orthorhombic ClP5Sr8 (space group Pmmm) | ML-r2SCAN+rVV10 | VB1–VB2 splitting: 0.00 eV
monoclinic KO8V3 (space group P2_1/m) | ML-r2SCAN meta-GGA | VB1–VB2 splitting: 0.00 eV